Estimates for ideal, clean interfaces

At the ML-estimated r²SCAN+rVV10 level, a ZrSi2 (010)/AgTcO4 (001) stack (remark: this method failed a lab check: work of separation) shows a work of separation (WoS) of 2.9 J/m².